Estimated by a model fitted to DFT

SnSe(100) [Pnma] with a cubic HfO2(111) overlayer was studied in ML-predicted r2SCAN+rVV10, where its work of separation (WoS) equals 0.4 J/m2. Within ML-predicted r2SCAN+rVV10, ZnAs(100) with a CuInSe2(101) overlayer is found to have a work of separation (WoS) of 0.68 J/m2.